CrIS (P-3m1) by ML-r²SCAN+rVV10 => predicted E_gap 0.71 eV